{"compound": "Co2Ge2Zr", "space_group": "I4/mmm, no. 139", "method": "ML-r²SCAN", "bulk modulus [GPa]": 163}
{"compound": "CuLaN2O10Tl2", "space_group": "P-1, no. 2", "method": "ML-r²SCAN", "remark": "without LO-TO splitting", "highest zone-center phonon [cm⁻¹]": 1308}
{"compound": "O5PaRbV", "space_group": "C2/c, no. 15", "system": "native protactinium interstitial (Pa_i), in the growth that favours it most", "method": "ML-r2SCAN with HSE06 band edges", "remark": "further charges may be stable", "formation energy with Fermi level in mid gap [eV]": 3.07}
{"compound": "Co9Ga8Sb2", "space_group": "P-1, no. 2", "method": "ML-r²SCAN", "predicted band gap [eV]": 0.00}